Machine-learning estimates, not calculations

At the ML-predicted r²SCAN+rVV10 level, cubic CoSi2 (111)/tetragonal Sr4P2O (110) (remark: this method failed a lab check: work of separation) shows a work of separation per unit area of 0.9 J/m².
At the ML-predicted r²SCAN+rVV10 level, L12 VIr3 (110)/orthorhombic Ir2Si (010) shows a work of separation per unit area of 4.9 J/m².
At the ML-predicted r²SCAN+rVV10 level, orthorhombic YGe (001)/cubic TiC (100) shows a work of separation per unit area of 1.7 J/m².
At the ML-predicted r²SCAN+rVV10 level, WC-type MoP (0001)/C15 ZrW2 (111) shows a work of separation per unit area of 6.7 J/m².
At the ML-predicted r²SCAN+rVV10 level, fcc Al (111)/tetragonal CuGaSe2 (101) (remark: this method failed a lab check: work of separation) shows a work of separation per unit area of 0.9 J/m².
At the ML-predicted r²SCAN+rVV10 level, cubic MgAu (110)/orthorhombic MgGeN2 (010) (remark: this method failed a lab check: work of separation) shows a work of separation per unit area of 1.9 J/m².
According to ML-predicted r²SCAN+rVV10, Fm-3m HfN(100) on I4/mmm SnF4(001) (remark: this method failed a lab check: work of separation) has a work of separation per unit area of 2.3 J/m².
At the ML-predicted r²SCAN+rVV10 level, Cmcm TaB(010) on Fm-3m Tl2PtCl6(100) (remark: this method failed a lab check: work of separation) shows a work of separation per unit area of 1.5 J/m².